Surrogate-model predictions

With ML-estimated DFT (r2SCAN), we obtain for interstitial cobalt diffusion in Ge (+3 charge state) a migration barrier of 0.71 eV.
With ML-predicted DFT (r2SCAN), we obtain for Cl migration by the vacancy mechanism in La2O3 (P-3m1) (hexagonal, on O's site, paired with a vacancy of O, charge +3) a migration barrier of 1.36 eV.